Surrogate-model predictions

## SiO2(101) (α-cristobalite type)/AgMg(110) interface
ML-estimated r²SCAN+rVV10 results
remark: this method failed a lab check: a work of adhesion's change between two substrates
work of separation: 0.28 J/m²

## P-3m1 Sc2C(01-11) on Pnnm CuSe2(001)
ML-estimated r²SCAN+rVV10 results
work of separation: 3.09 J/m²

## tetragonal HfH2(112) on top of tetragonal ZnF2(100)
ML-estimated r²SCAN+rVV10 results
remark: this method failed a lab check: work of separation
work of separation: 1.86 J/m²

## tetragonal HfO2(100) on top of cubic Cs2PtCl6(110)
ML-estimated r²SCAN+rVV10 results
work of separation: 0.44 J/m²

## cubic V3Si(110) on top of B2 HoMg(110)
ML-estimated r²SCAN+rVV10 results
work of separation: 3.07 J/m²

## hexagonal NbSe2(0001) on top of cubic YPd3(111)
ML-estimated r²SCAN+rVV10 results
work of separation: 1.99 J/m²

## Fm-3m KI(100) on Pbam Pb3O4(100)
ML-estimated r²SCAN+rVV10 results
work of separation: 0.36 J/m²

## tetragonal NbAs(101) on top of orthorhombic OsP2(010)
ML-estimated r²SCAN+rVV10 results
remark: this method failed a lab check: work of separation
work of separation: 2.27 J/m²

## Fm-3m TiC(100) on Pa-3 MgTe2(100)
ML-estimated r²SCAN+rVV10 results
remark: this method failed a lab check: work of separation
work of separation: 0.86 J/m²

## rhombohedral Ni3Se2(01-12) on top of fcc Ag(100)
ML-estimated r²SCAN+rVV10 results
work of separation: 0.92 J/m²

## Cmcm HfTe5(010) on Fm-3m ThO2(111)
ML-estimated r²SCAN+rVV10 results
remark: this method failed a lab check: work of separation
work of separation: 0.33 J/m²

## cubic CoSi2(110) on top of tetragonal Ti5Te4(100)
ML-estimated r²SCAN+rVV10 results
work of separation: 1.15 J/m²

## AlB2-type ThNi2(0001) on top of SnSe(100) [Pnma]
ML-estimated r²SCAN+rVV10 results
remark: this method failed a lab check: work of separation
work of separation: 1.94 J/m²

## tetragonal AcOBr(001) on top of cubic SnF3(100)
ML-estimated r²SCAN+rVV10 results
work of separation: 0.53 J/m²

## hexagonal Ti5Si3(10-10) on top of cubic ErSb(100)
ML-estimated r²SCAN+rVV10 results
work of separation: 2.34 J/m²

## P2/c GdTaO4(010) on I-42d CaGeN2(110)
ML-estimated r²SCAN+rVV10 results
work of separation: 1.56 J/m²